Approximate values from a learned model (not calculations)

Cu(111) on Y2Si2O7(110) (thortveitite structure) by ML-r²SCAN+rVV10 with HSE06 band edges => n-type Schottky barrier 2.59 eV
Ta2ReOCl5 in I4mm by ML-r²SCAN+rVV10 => E_form -1.50 eV atom⁻¹
amorphous Y56Ge20Se24 by ML-r²SCAN (remark: a learned potential made the glass) => static dielectric constant 18.2
KTaS4 in C2/c by ML-r²SCAN+rVV10 => mh* 1.57 m_e
Pb(111) on ZrC(110) (rock salt structure) by ML-r²SCAN+rVV10 (remark: this method failed a lab check) => reversible work per unit area to separate the interface into two free surfaces 2.29 J m⁻²
ZrVTe4 (zirconium vanadium telluride) in C2/m by ML-r²SCAN+rVV10 => plasma frequency 2.39 eV
K2NaGaF6 in Fm-3m by ML-r²SCAN => mh* 6.7 m_e
Al0.1875Ga0.8125As0.75P0.25/In0.3125Al0.6875P on GaAs(001) by ML-HSE06 + spin-orbit coupling (remark: this method failed a lab check) => conduction band step from the first layer to the second layer -0.27 eV
interface of MgZnO (Mg fraction 0.3125) with AlN on a (0001) Mg0.375Zn0.625O substrate by ML-HSE06 + spin-orbit coupling (remark: this method failed a lab check) => valence band step from the second layer to the first layer 0.23 eV
ZnSn2Sb3 (zinc tin antimonide) in P-4m2 by ML-r²SCAN => bulk resistivity at room temperature 42.7 μΩ·cm
Ni-Au-Tl compound Ni2AuTl in P4/mmm by ML-r²SCAN => E_form 0.12 eV atom⁻¹
TaSn2 on Si(001) by ML-r²SCAN => areal energy density of the interface 0.98 J m⁻²
monolayer ZrSe2 on TaC(100) by ML-r²SCAN+rVV10 => unrelaxed interfacial cleavage energy 1.03 J m⁻²
a-Ge–Si–Te (39 at.% Ge, 22 at.% Si and 39 at.% Te) by ML-r²SCAN+rVV10 (remark: a learned potential made the glass) => formation energy per atom (E_form) 0.10 eV atom⁻¹
Bi2WO6 in Pca21 by ML-r²SCAN => predicted band gap Eg 2.65 eV
CaAgPaTe4 (calcium silver protactinium telluride) in Imma by ML-r²SCAN+rVV10 => electron band mass 6.5 m_e